In0.6875Al0.0625Ga0.25As/InAlAs (In content 93.75%), strained to InP (001); ML-HSE06 + spin-orbit coupling (remark: this method failed a lab check); barrier height for electrons going from the first layer to the second layer -0.05 eV
bilayer Nb3TeCl7; ML-r2SCAN+rVV10 (remark: this method failed a lab check); interfacial work of separation 0.235 J/m²
Pt3Ag on amorphous HfO2; ML-DFT-r2SCAN (remark: a learned potential made the glass; this method failed a lab check); EWF 4.72 eV
Cu6K6Ge5Te2Se12 (Ibam); ML-r2SCAN+rVV10; mean κ_lat at 300 K with no phonon–isotope scattering (r2SCAN phonon BTE) 0.46 W m-1 K-1
InAlP (In content 25%)/SnGe (Ge content 56.25%), strained to In0.25Al0.75As (001); ML-HSE06 + spin-orbit coupling (remark: this method failed a lab check); barrier height for holes going from the first layer to the second layer -1.48 eV
Zr3Mg (P4/mmm); ML-DFT-r2SCAN; shear elastic modulus 37.3 GPa
Bi2Ca2S5 (P2_1/c), (100) facet, from the bulk band edges; ML-r2SCAN+rVV10; ionization potential (IP) 5.26 eV
a-Te-As-Ga (14 at.% As and 7 at.% Ga, balance Te); ML-r2SCAN+D3 (remark: a learned potential made the glass); energy of formation (E_form) 0.05 eV atom⁻¹
Sr3BO3As (P6_3/mmc), v_O; ML-DD-RSH-CAM (remark: further charges may be stable); (1+/0) defect level above the top of the valence band 1.44 eV
a-S-Se-Nb (36 at.% Se and 22 at.% Nb, balance S); ML-r2SCAN+rVV10 (remark: a learned potential made the glass); mass per unit volume 3.86 g/cm3
HfNb2MoS2 (P4mm); ML-DFT-r2SCAN (remark: without LO-TO splitting); ω_max(Γ) 325 cm^-1
Fe5MnOs2 (P3121), (10-12) surface; ML-DFT-r2SCAN; surface energy σ 2.57 J/m²